At the ML-r2SCAN on a learned potential's paths level, Si diffusing interstitially in La2Zn5Si3 (lanthanum zinc silicide) (space group P1, no. 1) (path: the easiest) shows a migration energy ΔEm of 0.6 eV.